ML estimates for materials that may not exist

With ML-DFT (r2SCAN), we obtain for TiV2ZnInHgSb2 [C2] a G-modulus of 40.0 GPa.